These calculated values have been blurred a little, so none is exact

crystal	space group	system	method	remark	result
HfO2	Pca21	Al_Hf-Al_Hf pair	approximate HSE06	-	complex binding energy for total charge -2 -0.26 eV
hafnon (HfSiO4)	-	Y_Hf substitutional defect adjacent to one Y atom in place of a host Hf atom	approximate HSE06	-	transition level above valence band (-1/-2) 0.94 eV
monoclinic ZrO2	P21/c	nearest-neighbour pair of a single F interstitial and the C-on-O substitution	approximate HSE06	C_O–F_i(+2) can rearrange into a lower defect; C_O–F_i can rearrange into a lower defect; F_i can rearrange into a lower defect	charge-conserving binding energy for C_O(+3) + F_i(-1) → C_O–F_i(+2) 1.99 eV
cubic Y2O3	Ia-3	vacancy left by a missing Y atom adjacent to a single Zr atom replacing Y	approximate HSE06	the host may rearrange around Zr_Y–v_Y(+1)	+1/-2 level, VBM-referenced 1.57 eV
α-Al2O3	-	Hf(Al) diffusing via V(Al) with charge -2	approximate HSE06	-	migration energy (within the (0 0 1) plane) 2.16 eV
wurtzite GaN	P63mc	substitutional Si on the Ga site paired with N at an interstitial site at nearest-neighbour distance	approximate HSE06	-	ε(+2/+1) − E_V 1.04 eV
β-Ga2O3	-	nearest-neighbor pair of an O_i interstitial and an oxygen interstitial	approximate HSE06	-	binding energy (positive if they attract) (O_i(+1) + O_i(+1) → O_i–O_i(+2)) 0.14 eV
Si2N2O	Cmc21	migration of interstitial Cu, orthorhombic, charge 0, unpaired electrons: 1	approximate HSE06	-	migration barrier (along [0 0 1]) 0.24 eV